Machine-learning estimates, not calculations

We ran ML-estimated r2SCAN+rVV10 on La(001) on top of Hf-ended SrHfO3(010) (remark: this method failed a lab check: a work of adhesion's change between two substrates) and found that its interfacial work of separation is 1.57 J/m^2.